{"compound": "Mg₃₂Pt₁₆GaSn₁₅", "space_group": "Fmm2", "method": "ML-r2SCAN", "predicted band gap [eV]": 0.0}
{"compound": "La₄Bi₃O₉", "space_group": "Pnma", "method": "ML-r²SCAN0", "predicted band gap [eV]": 0.8}
{"compound": "RbLiMgPo2", "space_group": "I-4m2", "method": "ML-r²SCAN+rVV10", "predicted band gap [eV]": 1.9}
{"compound": "BaCa2V2O8", "space_group": "P-62c", "method": "ML-r²SCAN+rVV10", "predicted band gap [eV]": 4.0}
{"compound": "Sr8Pd2Sb", "space_group": "Cm", "method": "ML-r2SCAN", "predicted band gap [eV]": 0.0}
{"compound": "FeCo₂ZnSi₂", "space_group": "Cmmm", "method": "ML-r2SCAN", "predicted band gap [eV]": 0.0}
{"compound": "SrGa₃Zn₄", "space_group": "P4/mmm", "method": "ML-r2SCAN", "predicted band gap [eV]": 0.0}
{"compound": "Mg₄PdAg", "space_group": "F4̄3m", "method": "ML-r2SCAN", "predicted band gap [eV]": 0.0}
{"compound": "La₂V₃GaO₁₂", "space_group": "I4̄3m", "method": "ML-r2SCAN", "predicted band gap [eV]": 3.5}
{"compound": "YCuNp₂S₄", "space_group": "Cmcm", "method": "ML-r2SCAN", "predicted band gap [eV]": 0.0}
{"compound": "YCuGe₃", "space_group": "Cmmm", "method": "ML-r2SCAN", "predicted band gap [eV]": 0.0}
{"compound": "Sr₃BiMnO₆", "space_group": "P2₁/c", "method": "ML-r²SCAN+U", "predicted band gap [eV]": 1.6}